CsAg2VSe3S in P1, Cs vacancy | ML-r2SCAN+rVV10 with HSE06 band edges (remark: further charges may be stable) | transition level above valence band (0/-1): 0.1 eV
AlBiTe in Pnma, #62, magnesium incorporated on the aluminum sublattice | ML-DD-RSH-CAM (remark: further charges may be stable) | transition level above valence band (0/-1): 0.1 eV
Sr3GaN3 in P21/c, interstitial N | ML-hybrid DFT (HSE06) (remark: further charges may be stable) | transition level above valence band (0/-1): 1.7 eV
OSZn₂ in I4̄2d, #122, lithium incorporated on the zinc sublattice | ML-r2SCAN with HSE06 band edges (remark: further charges may be stable) | transition level above valence band (0/-1): 0.6 eV
Ba₂FN in I4₁/amd, #141, fluorine vacancy | ML-DD-RSH-CAM (remark: further charges may be stable) | transition level above valence band (0/-1): 2.1 eV
lanthanum oxide (La₂O₃) in Ia3̄, #206, carbon incorporated on the oxygen sublattice | ML-hybrid DFT (HSE06) (remark: further charges may be stable) | transition level above valence band (0/-1): 3.1 eV
lanthanum copper oxysulfide (LaCuOS) in P4/nmm, #129, calcium incorporated on the lanthanum sublattice | ML-r2SCAN with HSE06 band edges (remark: further charges may be stable) | transition level above valence band (0/-1): 0.0 eV
Al₂Br₆DyP in P2/c, #13, interstitial hydrogen atom | ML-hybrid DFT (HSE06) (remark: further charges may be stable; 4f levels left out) | transition level above valence band (0/-1): 2.1 eV
Mg₂P₂Se₆ in R3̄, #148, oxygen incorporated on the selenium sublattice | ML-hybrid DFT (HSE06) (remark: further charges may be stable) | transition level above valence band (0/-1): 2.4 eV
rhodium(III) oxide(II), cobalt incorporated on the rhodium sublattice | ML-hybrid DFT (HSE06) (remark: further charges may be stable) | transition level above valence band (0/-1): 0.9 eV
Na8Tb8Si2GeO25 in P21/c, Dy on Ge's site | ML-hybrid DFT (HSE06) (remark: further charges may be stable; 4f levels left out) | transition level above valence band (0/-1): 1.1 eV
CsP₂S₅ScSe₂ in C2, #5, phosphorus-on-scandium antisite | ML-r2SCAN+rVV10 with HSE06 band edges (remark: further charges may be stable) | transition level above valence band (0/-1): 2.3 eV
As₂BaGe₂ in P4₂mc, #105, barium vacancy | ML-hybrid DFT (HSE06) (remark: further charges may be stable) | transition level above valence band (0/-1): 0.0 eV
Ba₃O₁₉S₂Sn₉ in Pnnm, #58, arsenic incorporated on the tin sublattice | ML-hybrid DFT (HSE06) (remark: further charges may be stable) | transition level above valence band (0/-1): 2.6 eV
magnesium sesquicarbide (Mg₂C₃) in C2/m, #12, phosphorus incorporated on the carbon sublattice | ML-hybrid DFT (HSE06) (remark: further charges may be stable) | transition level above valence band (0/-1): 1.6 eV
Zn3(AsO4)2 in P21/c, Cr on Zn's site | ML-DD-RSH-CAM (remark: further charges may be stable) | transition level above valence band (0/-1): 6.0 eV
bismuth sulfide (Bi₂S₃) in Pnma, #62, gallium incorporated on the bismuth sublattice | ML-r2SCAN+rVV10 with HSE06 band edges (remark: further charges may be stable) | transition level above valence band (0/-1): 1.7 eV
germanium (Ge) in Fd3̄m, #227, substitutional nitrogen impurity | ML-DD-RSH-CAM (remark: further charges may be stable) | transition level above valence band (0/-1): 0.5 eV
CuGa3As2Se2 in P-4m2, C on As's site | ML-hybrid DFT (HSE06) (remark: further charges may be stable) | transition level above valence band (0/-1): 0.1 eV
Al₂Cu₂STe₃ in C2, #5, ruthenium incorporated on the aluminum sublattice | ML-r2SCAN+rVV10 with HSE06 band edges (remark: further charges may be stable) | transition level above valence band (0/-1): 1.1 eV
Ba4Ta2O9 in P63/m, W on Ta's site | ML-r2SCAN with HSE06 band edges (remark: further charges may be stable) | transition level above valence band (0/-1): 4.6 eV
SrMgIn2O5 in Pnnm, interstitial O | ML-r2SCAN with HSE06 band edges (remark: further charges may be stable) | transition level above valence band (0/-1): 2.1 eV
InN₈Sc₇ in Cm, #8, nitrogen vacancy | ML-DD-RSH-CAM (remark: further charges may be stable) | transition level above valence band (0/-1): 2.0 eV
Fr₃Ga₈In in I4̄m2, #119, francium vacancy | ML-hybrid DFT (HSE06) (remark: further charges may be stable) | transition level above valence band (0/-1): 0.0 eV
BaMo₄O₁₆P₂ in I4̄2m, #121, interstitial hydrogen atom | ML-hybrid DFT (HSE06) (remark: further charges may be stable) | transition level above valence band (0/-1): 2.8 eV
K₂PbS₄U in P2/m, #10, uranium vacancy | ML-hybrid DFT (HSE06) (remark: further charges may be stable) | transition level above valence band (0/-1): 0.7 eV
SnSiO4 in I41md, N on Si's site | ML-r2SCAN with HSE06 band edges (remark: further charges may be stable) | transition level above valence band (0/-1): 2.5 eV
BBO (BaB₂O₄) in Cccm, #66, native oxygen interstitial | ML-hybrid DFT (HSE06) (remark: further charges may be stable) | transition level above valence band (0/-1): 2.7 eV
CaOSeZn in R3m, #160, nitrogen incorporated on the oxygen sublattice | ML-r2SCAN with HSE06 band edges (remark: further charges may be stable) | transition level above valence band (0/-1): 1.4 eV
silica (SiO₂) in C222₁, #20, boron incorporated on the silicon sublattice | ML-r2SCAN with HSE06 band edges (remark: further charges may be stable) | transition level above valence band (0/-1): 2.9 eV
half-Heusler DyPtSb, tellurium incorporated on the antimony sublattice | ML-hybrid DFT (HSE06) (remark: further charges may be stable; 4f levels left out) | transition level above valence band (0/-1): 0.9 eV
AsCrS₅SrTe₂ in P4̄, #81, sulfur vacancy | ML-hybrid DFT (HSE06) (remark: further charges may be stable) | transition level above valence band (0/-1): 1.3 eV